Crystal, Symmetry, System, Theory, Remark, Result
Im-3m W (110)/Pn-3m Cu2O (111), -, -, ML-r²SCAN+rVV10 with HSE06 band edges, this method failed a lab check, electron barrier 0.9 eV
Ca2CrTaO6, Fm-3m, "(111) surface plane, from the bulk band edges", ML-r²SCAN+U, -, ionization energy 4.1 eV